README: all listed values are machine-learned estimates of what the stated method would give and should not be cited as calculations or measurements. Some random noise has been added.

The short answer is that the surrogate r2SCAN+rVV10 work of adhesion (energy per area to part the interface into relaxed surfaces, leaving the impurity where the energy is lower) for Pt(111) deposited over P at a coverage of 0.58 ML on ZrO2(001) (tetragonal zirconia structure) (remark: this method failed a lab check: a work of adhesion's change between two substrates) is 0.5 J/m2.
As for the nearest-neighbour pair of Ru substituting for Ge and substitutional Hf in germanium (remark: all defects neutral), the pair binding energy with surrogate HSE06 comes out at 1.1 eV.
The surrogate r2SCAN relaxed separation work (lower of the values for leaving the impurity on the film or on the substrate) for Pt(111)/SnO2(101) (rutile structure) with S at 1/2 monolayer coverage between film and substrate (remark: not checked against measurements) is 0.11 J/m2.
In this work, the interstitial trapping energy for an interstitial S atom added to a vacancy decorated with four C on adjacent substitutional sites in silicon (remark: all defects neutral) at the surrogate HSE06 level is about 2.6 eV.
Within surrogate HSE06, the defect-pair binding energy for SiGe, ordered as zinc blende (the real alloy is random) containing F at a site normally held by Si and Bi at a site normally held by Si as nearest neighbours (remark: all defects neutral) comes to 1.2 eV.
Applied to Sr(001)/Ti-ended Mn5Si3-type Ti5Si3(0001) with Si at a coverage of 1.00 ML between film and substrate (remark: not checked against measurements), surrogate r2SCAN gives the relaxed interfacial work of separation as 1.72 J/m².
